Rough figures, taken from calculations and perturbed at random

4H-SiC, single C vacancy next to an extra H atom between lattice sites by approximate HSE06 → Fermi-level-dependent binding energy at mid-gap 2.2 eV
monoclinic HfO2, Al_Hf-Li_i complex by approximate HSE06 → binding energy, neutral complex from neutral partners 5.54 eV
wurtzite AlN (P63mc), Hf at an Al site by approximate HSE06 → energy of the 0/-1 transition above the valence band top 5.46 eV
diamond cubic Si (Fd-3m), H_i interstitial beside Zn on the Si site by approximate HSE06 → binding energy (positive if they attract) (Zn_Si(-2) + H_i(+1) → Zn_Si–H_i(-1)) 1.76 eV
α-GaN, Cd on Ga's site next to Zn on Ga's site by approximate HSE06 → transition level above valence band (-1/-2) 1.29 eV
monoclinic ZrO2, complex of substitutional niobium on the zirconium sublattice and a Si_Zr substitution by approximate HSE06 → ε(0/-1) referenced to the valence band edge 4.83 eV
β-Ga2O3, Al on Ga's site next to a vacancy of Ga by approximate HSE06 (remark: Al_Ga–v_Ga(+1) can rearrange into a lower defect; Al_Ga–v_Ga can rearrange into a lower defect) → transition level for +1/0 relative to the VBM 0.6 eV